ML estimates for real and hypothetical materials (not calculations):

- BaFe2Bi28Te21S25 in P21, no. 4: ML-r2SCAN and r2SCAN+rVV10 birefringence 0.287
- SrLi2Pu2SnO10 in C2/c, no. 15: ML-DFT (r2SCAN) magnetic moment 0.205 μB/atom
- Mg11As4Se5 in R-3m: ML-r2SCAN + spin-orbit coupling conduction spin splitting coefficient α 0.0000 eV Å
- Fe2S2O5 in Ima2, no. 46, temp. 300 K: ML-r2SCAN+U lattice thermal conductivity 2.28 W/(m K)
- Si0.71875Ge0.28125/In0.5Al0.4375Ga0.0625P heterostructure, strained to Si0.84Ge0.16 (001): ML-HSE06 + spin-orbit coupling predicted first layer's gap 1.04 eV
- ZrIr in Pm-3m: ML-DFT (r2SCAN) isochoric specific heat at 298 K 0.171 J/(g K)
- Mn3Zn5 in Cmmm, no. 65: ML-DFT (r2SCAN) mean interband ε2 from 800 to 2500 nm 40.0
- Rb2CoSe2 in Ibam, no. 72: ML-r2SCAN+rVV10 shifted to the HSE06 gap refractive index at 589 nm 2.10
- Rb2CuBi10Te4Au9 in P2/m, no. 10: ML-r2SCAN+rVV10 plasmonic quality −ε1/ε2 at 633 nm 0.11
- ZrPdGa2 in Cmcm, no. 63: ML-DFT (r2SCAN) least unscreened plasma energy over polarisations 3.60 eV
- La5NiAg2 in Pbam, no. 55: ML-DFT (r2SCAN) reflectance (550 nm) 59.7 %
- Ta3AuZn3 in Imm2: ML-DFT (r2SCAN) resistivity times mean free path along best axis 9.2 ×10⁻¹⁶ Ω m²
- Pt6PSb in P4/mmm, no. 123: ML-DFT (r2SCAN) width of hyperbolic range 0.000 eV
- CaAuZn in P63/mmc, no. 194: ML-DFT (r2SCAN) wavelength (dip in reflectance) 646 nm
- YRbHfS4 in Imma, at 300 K: ML-DFT (r2SCAN) lattice thermal conductivity in 100 nm grains 1.42 W/(m K)
- CsYTe2 in P-31c, no. 163, temp. 300 K: ML-r2SCAN+rVV10 frequency below which heat is carried (90%) 91 cm-1